A fitted model's guesses for materials that may not exist:

ML-r²SCAN+rVV10 run on KLaO₂(0001) with an InGaP₂(112) [zincblende (110)] overlayer (remark: this method failed a lab check) finished: work of separation = 0.3 J m⁻²
ML-r²SCAN+rVV10 run on SrMg₂Bi₂(101̄1) with a Ba₃P₁₄(010) overlayer (remark: this method failed a lab check) finished: work of separation = 0.3 J m⁻²
ML-r²SCAN+rVV10 run on CaO(100) with a La₂Hf₂O₇(110) overlayer (remark: this method failed a lab check) finished: work of separation = 0.8 J m⁻²
ML-r²SCAN+rVV10 run on PaN(100) with a Pd(100) overlayer (remark: this method failed a lab check) finished: work of separation = 4.2 J m⁻²